Estimates, from a fitted model

# ML-estimated band gap energy [electron volts]; ML-estimated static dielectric constant
TbGaO3 (Pnma) | 5.1 17.6
Li0.08Na7.92IrO6 | 1.0 9.1
GePt2Se6 | 1.0 18.6
Ag1.1343Li0.8557S | 1.8 14.3
B1.7Ga0.3O3 | 5.9 6.0
Sb1.8Bi0.2O3 | 3.0 18.4
SnIn2I2 | 1.4 29.4
Bi4Ba3Se9 | 0.66 82
Zn0.29Ni2.71O4 | 1.1 11.0
CaBi2V2O9 | 2.6 26.2
Bi0.08Sb1.92Te3 | 0.23 203
NaClI1.6Br2.4O12 | 3.7 9.0
Ba2As1.6Bi0.4Se5 | 1.3 24.8
CuIn0.79Al0.21S2 | 1.7 10.0
FeLuS3 | 0.79 17.7
InDy4SbS9 | 2.0 20.3